These calculated values have been blurred a little, so none is exact

{"compound": "diamond cubic Si", "space_group": "Fd-3m", "system": "F interstitial paired with a F_i interstitial", "method": "approximate HSE06", "binding energy of the neutral pair [eV]": 1.18}
{"compound": "beta-Ga2O3", "system": "substitutional N on the O sublattice next to a vacancy on the O site", "method": "approximate HSE06", "binding energy when E_F lies at mid-gap [eV]": 0.63}